Estimates for ideal, clean interfaces

Within ML-predicted r²SCAN+rVV10, a film of monoclinic Ni<sub>3</sub>Sn<sub>4</sub>(001) on trigonal Ag<sub>2</sub>F(01-11) is found to have a work of separation of 1.52 J/m².
Pmmn Ag3Sn(001) on Fm-3m KCl(100) was studied in ML-predicted r²SCAN+rVV10 (remark: this method failed a lab check: work of separation), where its work of separation equals 0.28 J/m².
Within ML-predicted r²SCAN+rVV10, a film of orthorhombic V<sub>2</sub>C(111) on body-centered cubic V(110) is found to have a work of separation of 5.18 J/m².
Within ML-predicted r²SCAN+rVV10, a film of orthorhombic HfSi(001) on hexagonal ZnO(11-20) (remark: this method failed a lab check: work of separation) is found to have a work of separation of 1.8 J/m².
a film of body-centered cubic Mo(110) on tetragonal AuI(001) was studied in ML-predicted r²SCAN+rVV10 (remark: this method failed a lab check: work of separation), where its work of separation equals 1.35 J/m².
a film of hexagonal Na<sub>3</sub>Sb(0001) on cubic ScAuSn(100) was studied in ML-predicted r²SCAN+rVV10, where its work of separation equals 1 J/m².
a film of tetragonal Ir<sub>3</sub>Si(001) on hexagonal YSi<sub>2</sub>(10-10) was studied in ML-predicted r²SCAN+rVV10, where its work of separation equals 4.37 J/m².
Within ML-predicted r²SCAN+rVV10, a film of cubic Ti<sub>2</sub>C(100) on cubic NbN(100) is found to have a work of separation of 4.62 J/m².
Within ML-predicted r²SCAN+rVV10, a film of cubic ZnTe(100) on cubic BaSnO<sub>3</sub>(110) is found to have a work of separation of 0.92 J/m².
Within ML-predicted r²SCAN+rVV10, a film of monoclinic Cu<sub>6</sub>Sn<sub>5</sub>(100) on tetragonal Ti<sub>5</sub>Se<sub>4</sub>(100) is found to have a work of separation of 0.89 J/m².
Fm-3m ScSb(100) on P-62m SrP(10-10) was studied in ML-predicted r²SCAN+rVV10 (remark: this method failed a lab check: work of separation), where its work of separation equals 1.09 J/m².
the HfO<sub>2</sub>(110) (polar orthorhombic hafnia type)/Ca(001) interface was studied in ML-predicted r²SCAN+rVV10 (remark: this method failed a lab check: a work of adhesion's change between two substrates), where its work of separation equals 1.55 J/m².
a film of CsCl-type YbPd(111) on L12-ordered CuAu<sub>3</sub>(100) was studied in ML-predicted r²SCAN+rVV10, where its work of separation equals 2.97 J/m².
Within ML-predicted r²SCAN+rVV10, a film of cubic LaPd<sub>3</sub>(100) on cubic HfN(100) is found to have a work of separation of 3 J/m².
Ccce AuSn4(001) on I41/amd YSi2(103) was studied in ML-predicted r²SCAN+rVV10, where its work of separation equals 1.05 J/m².
Within ML-predicted r²SCAN+rVV10, the Al<sub>2</sub>O<sub>3</sub>(0001) (corundum type)/Sr(111) interface (remark: this method failed a lab check: a work of adhesion's change between two substrates) is found to have a work of separation of 1.54 J/m².
Pm-3m FeCo(110) on Fd-3m Ti2C(110) was studied in ML-predicted r²SCAN+rVV10, where its work of separation equals 3.47 J/m².
Within ML-predicted r²SCAN+rVV10, a film of tetragonal MoO<sub>2</sub>(100) on full-Heusler Co<sub>2</sub>FeAl(100) is found to have a work of separation of 2.12 J/m².
Within ML-predicted r²SCAN+rVV10, a film of antiperovskite Ti<sub>3</sub>AlC(111) on cubic KZnF<sub>3</sub>(110) (remark: this method failed a lab check: work of separation) is found to have a work of separation of 1.93 J/m².
Within ML-predicted r²SCAN+rVV10, a film of α-Ti<sub>2</sub>Se(100) on CsCl-type HoRh(110) is found to have a work of separation of 2.95 J/m².
Within ML-predicted r²SCAN+rVV10, a film of hexagonal La<sub>10</sub>Si<sub>8</sub>O<sub>3</sub>(10-10) on monoclinic ScTaO<sub>4</sub>(010) (remark: this method failed a lab check: work of separation) is found to have a work of separation of 1.02 J/m².
a film of α-Al(100) on CrB-type TaB(111) was studied in ML-predicted r²SCAN+rVV10, where its work of separation equals 3.56 J/m².
Within ML-predicted r²SCAN+rVV10, a film of 413 MAX phase AlTi<sub>4</sub>N<sub>3</sub>(0001) on tetragonal Pd<sub>4</sub>S(110) is found to have a work of separation of 4.99 J/m².
Within ML-predicted r²SCAN+rVV10, Pm-3m TbHg(110) on P-3m1 Sb2Te(0001) is found to have a work of separation of 1.58 J/m².